| Compound | Functional | Gibbs energy of GB segregation [eV] |
|---|---|---|
| Zn in Ni at 600 K | ML-r²SCAN | -0.17 |
| Y in Ni at 800 K | ML-r²SCAN | -1.67 |
| antimony in molybdenum at 450 K | ML-r²SCAN | -1.17 |
| Ga in Ag at 600 K | ML-r²SCAN | -0.19 |
| Li in W at 600 K | ML-r²SCAN | -0.83 |
| Te in Cu at 800 K | ML-r²SCAN | -0.92 |
| hafnium in copper at 900 K | ML-r²SCAN | -0.82 |
| Al in Au at 600 K | ML-r²SCAN | -0.29 |
| In in Ag at 600 K | ML-r²SCAN | -0.12 |
| palladium in iridium at 550 K | ML-r²SCAN | -0.34 |
| iron in copper at 600 K | ML-r²SCAN | -0.15 |
| phosphorus in nickel at 700 K | ML-r²SCAN | -1.02 |